Values estimated by a neural network for real and hypothetical materials (not calculations)

[ML-HSE] non-crystalline Si0.59Ta0.21Al0.2O1.66N0.23 (remark: a learned potential made the glass): estimated electronic band gap taking tail states into account = 4.03 eV
[an ML model of a dielectric-dependent hybrid + SOC] K0.5Ag0.5TaO3/AgTaO3 on PrScO3(001) (remark: this method failed a lab check): valence band lineup (first layer measured from the second layer) = -0.37 eV
[ML-r²SCAN] rhombohedral Ca4ScN3 [R-3m]: resistivity ρ at 300 K = 19.9 μΩ cm
[ML-r2SCAN+D4] BaMg2Ni [Cmcm]: shear modulus = 16.6 GPa
[ML-r2SCAN with HSE06 band edges] Cu2MgSiSe2S2 [Fmm2], P on Si's site (remark: further charges may be stable): (0/+1) level relative to the valence band maximum = 1.38 eV
[ML-r²SCAN] TlMo6O17 [P-3m1], (0001) surface: workfunction = 4.68 eV
[ML-r2SCAN+rVV10] triclinic Li4ThInSnTe7 [P-1] (remark: without LO-TO splitting): highest Γ-point phonon frequency = 285 cm-1
[ML-r2SCAN+U] orthorhombic Na2RuO3 [Cmc21]: E_form = -1.48 eV per atom